Values estimated by a neural network for known or invented materials.

Calculations on LiCoClO4 in #63 with ML-r2SCAN+U yield a crystallographic density D_x of 3.4 g/cm3.